These calculated values have been blurred a little, so none is exact

compound & symmetry & system & method & remark & result \\
\hline
zinc-blende ZnS & - & empty S lattice site with a single S vacancy as its nearest neighbour & approximate HSE06 & - & Fermi-level-dependent binding energy at the valence band's top -1.75 eV \\
α-quartz SiO2 & - & complex of a Hf atom occupying a Si site and N at an O site & approximate HSE06 & - & binding energy with the Fermi level at the conduction band's bottom -0.42 eV \\
MgO & Fm-3m & N_O-N_O complex & approximate HSE06 & - & energy lowering upon pairing, N_O(-1) + N_O(-1) → N_O–N_O(-2) -0.47 eV \\
2H-WS2 & - & N on the S site beside Cl substituting for S & approximate HSE06 & - & pair binding energy (Cl_S(+1) + N_S(-1) → Cl_S–N_S(0)) 1.01 eV \\
diamond cubic Si & - & S on Si's site next to Te on Si's site & approximate HSE06 & - & +1/0 level, VBM-referenced 0.9 eV \\
wurtzite AlN & - & Hf occupying one Al site and the V_Al defect on neighbouring sites & approximate HSE06 & v_Al can rearrange into a lower defect & binding energy (positive if they attract) (Hf_Al(+1) + v_Al(-3) → Hf_Al–v_Al(-2)) 2.27 eV \\
zinc-blende SiGe & F-43m & B replacing a Ge atom paired with Ga replacing a Si atom, an ordered alloy & approximate HSE06 & - & Fermi-level-dependent binding energy at the conduction band's bottom -0.24 eV \\
bixbyite In2O3 & - & N on O's site next to a vacancy of O & approximate HSE06 & - & complex binding energy with E_F at the conduction band's bottom 1.22 eV \\
Hf0.5Zr0.5O2 in hafnia's polar orthorhombic form, with Hf and Zr in alternate (001) planes & - & N substituting for O paired with N on the O sublattice at nearest-neighbour distance & approximate HSE06 & - & binding energy (positive if they attract) (between neutral defects) 1.1 eV \\
zinc-blende ZnTe & - & Cu_Zn bound to a nearest-neighbour Zn vacancy in charge state -2, unpaired electrons: 1 & approximate r2SCAN & At the lowest form or the saddle a carrier is only weakly bound, and spreads over much of the supercell & kinetic barrier to long-range diffusion (in all three dimensions) 1.14 eV \\
rhombohedral LaAlO3 & R-3c & complex of F occupying one O site and the Ca-on-La substitution at nearest-neighbour separation & approximate HSE06 & - & binding energy (positive if they attract) (between neutral defects) 5.81 eV \\
corundum (Al2O3) & - & Ge atom occupying an Al site next to a vacancy on the Al site & approximate HSE06 & Ge_Al–v_Al(+2) can rearrange into a lower defect; the host may rearrange around Ge_Al–v_Al(+2); Ge_Al–v_Al can rearrange into a lower defect; the host may rearrange around v_Al(+1); v_Al can rearrange into a lower defect & binding energy (positive if they attract) (Ge_Al(+1) + v_Al(+1) → Ge_Al–v_Al(+2)) 0.28 eV \\